AgCOCl2 in P42/m by ML-r²SCAN+rVV10 -> hole mass 2.3 m_e
K4FeTe3 in P213 by ML-DFT-r2SCAN -> hole mass 18 m_e